Machine-learned estimates follow: all values approximate what the named method would give, and none is a calculation or measurement. Some random noise has been added.

Estimated hybrid DFT (HSE06) predicts the association energy (neutral defects, isolated defects minus complex) for O on N's site next to Sb on N's site in beta-Si3N4 (P63/m) to be -0.03 eV.
Note that the estimated hybrid DFT (HSE06) complex binding energy (positive = bound) for neutral defects for La on Al's site next to interstitial Mn in theta-Al2O3 (C2/m) is 0.75 eV.
For the binding energy (positive if they attract) (between neutral defects) for the vacancy–Cd complex (V_S–Cd_Zn) in zinc-blende SZn (#216), the estimated hybrid DFT (HSE06) value is 1.44 eV.
Result for F on O's site next to interstitial Sc in alpha-SnO (P4/nmm), estimated hybrid DFT (HSE06) level, binding energy (neutral defects, positive if bound): about 0.8 eV.
The predicted binding energy (positive if they attract) (between neutral defects) for a gold interstitial adjacent to a sulfur dopant on an oxygen site in C-type Y$_2$O$_3$, using estimated hybrid DFT (HSE06), is 0.1 eV.
Going by estimated hybrid DFT (HSE06), the binding energy E_b for neutral pair from neutral constituents (positive = bound) for substitutional gold on the gallium site next to substitutional hydrogen on the arsenic site (Au_Ga–H_As) in zinc-blende GaAs should be about 1.27 eV.
For reference, the estimated hybrid DFT (HSE06) pairing energy for neutral defects (energy released on pairing) for Fe on Ga's site next to interstitial Ta in CuAu-I ordered InGaAs2 (P-4m2, an ordered alloy) is 1.8 eV.
Evaluating the pairing energy (neutral pair from neutral constituents, isolated defects minus complex) for a titanium–oxygen divacancy (V_Ti–V_O) in anatase titanium dioxide (I4₁/amd, no. 141) with estimated hybrid DFT (HSE06) gives 5.3 eV.
This section concerns a defect pair of a Cl interstitial defect and Sb on the O site (Clᵢ–Sb_O) in monoclinic gallium oxide, whose pair binding energy for neutral defects (> 0 is attractive) in estimated hybrid DFT (HSE06) is 1.1 eV.
Modelling a Ca–Ni defect pair (Ca(Zn)–Ni(i)) in cubic ZnTe with estimated hybrid DFT (HSE06), one finds that the binding energy of the complex (energy released on pairing) for neutral defects is 0.6 eV.
Based on estimated hybrid DFT (HSE06), the pairing energy (positive means attraction) for neutral defects for substitutional Y complexed with substitutional Cl in diamond (C) is estimated at about 6.0 eV.
With the estimated hybrid DFT (HSE06) functional, the binding energy of the complex (neutral pair from neutral constituents, positive if bound) for the Se_O-Ni_i associate in orthorhombic Si2N2O (Cmc21) works out to 0.57 eV.
When an adsorbed vanadium atom captured by the V_S defect in molybdenum disulfide monolayer is treated with estimated hybrid DFT (HSE06), the binding energy (neutral pair relative to its separate neutral parts, positive if bound) is 2.27 eV.
